Mg3B (Pnma) by ML-r²SCAN => resistivity ρ at 300 K 15.5 μΩ·cm
V2Au2Tm (I4/mmm) by ML-r²SCAN => resistivity ρ at 300 K 44.9 μΩ·cm
ZnCu2Er (Fm-3m) by ML-r²SCAN => resistivity ρ at 300 K 24.6 μΩ·cm
WC3 (R-3m) by ML-r²SCAN => resistivity ρ at 300 K 14.9 μΩ·cm
Ga3Sr (I4/mmm) by ML-r²SCAN => resistivity ρ at 300 K 33.1 μΩ·cm
La3AuCu (C2/m) by ML-GGA-PBEsol => resistivity ρ at 300 K 141 μΩ·cm
InHf3O2 (P63/mmc) by ML-r²SCAN => resistivity ρ at 300 K 72 μΩ·cm
V21Ti7Lu2C8 (Pnma) by ML-r²SCAN => resistivity ρ at 300 K 141 μΩ·cm
HfV4Ru5 (P4/mmm) by ML-r²SCAN => resistivity ρ at 300 K 52 μΩ·cm
Fe2InSi (Fm-3m) by ML-GGA-PBEsol => resistivity ρ at 300 K 27.6 μΩ·cm
CoTm2C (Cmcm) by ML-r²SCAN => resistivity ρ at 300 K 64 μΩ·cm
W3Ti (P4/mmm) by ML-PBEsol with spin–orbit coupling => resistivity ρ at 300 K 9.7 μΩ·cm
Cu5Ga6Al3La2 (C2/c) by ML-PBEsol with spin–orbit coupling => resistivity ρ at 300 K 25.1 μΩ·cm
Ca8Be7Al (Cccm) by ML-r²SCAN => resistivity ρ at 300 K 45.1 μΩ·cm
ZrSc2F (Cmmm) by ML-r²SCAN => resistivity ρ at 300 K 45.4 μΩ·cm
Ti4PtS8 (C2/m) by ML-PBEsol with spin–orbit coupling => resistivity ρ at 300 K 98 μΩ·cm